Zr2Ge [Pnma], (101) surface by ML-r2SCAN+rVV10 => surface energy 1.96 J/m2
Ta2Ni2Ru [Pnma] by ML-r²SCAN => compression modulus 245 GPa
orthorhombic YPtGe2 (150) surface [Cmcm] by ML-r²SCAN => surface energy 0.96 J/m2
monolayer WSe2 covered by a-Zn0.8Ti0.2O0.87N0.22 by ML-r2SCAN with hybrid band edges (remark: a learned potential made the glass; this method failed a lab check) => conduction band offset (Zn0.8Ti0.2O0.87N0.22 relative to WSe2) 0.37 eV
orthorhombic Sr4Au [Fdd2] by ML-r²SCAN => compression modulus 15.5 GPa
monoclinic Zn3(VO4)2 [P2_1/c], substitutional Al on the Zn site by ML-r2SCAN with HSE06 band edges (remark: further charges may be stable) => charge-state transition level (0/+1) referenced to the VBM 3.38 eV
CuFeTeO5F [Pna21] by ML-r2SCAN+U => compression modulus 143 GPa
amorphous La0.63Zn0.2Hf0.17O1.485 by ML-r2SCAN+rVV10 (remark: a learned potential made the glass) => mass density (ρ) 6.76 g/cm^3
trigonal ZrSe2(0001)/cubic K3AuO(110) stack by ML-r2SCAN+rVV10 (remark: this method failed a lab check) => work of interfacial separation 0.52 J/m2
amorphous Si0.48Y0.22Ta0.21Al0.09O1.95 by ML-HSE (remark: a learned potential made the glass) => estimated bandgap with tail states 5.25 eV
monoclinic CsMnIrH6 [P2_1/c] by ML-r²SCAN => εs 8.5
Ba0.5Sr0.5ZrO3/CaZr0.75Ti0.25O3 on NaTaO3(001) by an ML model of a dielectric-dependent hybrid with spin–orbit coupling (remark: this method failed a lab check) => VBO (Ba0.5Sr0.5ZrO3 − CaZr0.75Ti0.25O3) -0.05 eV